Estimates, from a fitted model

Columns: ML-estimated bulk modulus [GPa]; ML-estimated volume per atom [Å^3]; ML-estimated Debye temperature θ_D [kelvin]; ML-estimated shear modulus G [GPa]; ML-estimated coefficient of thermal expansion [×10⁻⁶ K⁻¹]
indium(III) chloride | 13.4 26.5 166 7.8 30
Cu4Si | 142 11.92 363 57 16
ZnGeSb₂ (I4̄2d) | 57 28.1 259 28.5 7.6
PdC₂ | 136 10.98 397 59 10
Cs₀.₉₄Rb₀.₀₆ | 2.09 109.3 41.2 0.78 61
Ta₃C₂ | 299 12.57 466 168 6.1
Be₃Al₁.₈₉Cr₀.₁₁Si₆S₁₈ | 46.3 21.3 374 22.4 7.2
CuSbRh | 136 15.94 283 51 13
SiB0.015Ir0.06C0.957 | 195 10.99 889 153 2.5
FeO₉Pb₃Ta₂ | 118 13.44 305 54 8
Ti6CaSiC4 | 153 13.14 695 119 9
Cs₂Li₂MoO₅ | 37.0 17.33 247 17.0 26
Ti₀.₆₄Dy₀.₃₆ | 71 22.1 252 28.9 9
SrBi₆TeS₉ | 44.8 26.5 197 21.6 14
ErClO₃ | 53 15.04 269 22.7 28
CaLaGaB₂O₇ | 121 11.37 486 53 9